Machine-learning estimates, not calculations

At the ML-r2SCAN+rVV10 level, a tetragonal Pd4S(110)/hexagonal WC(10-10) junction shows a work of separation of 3.53 J/m².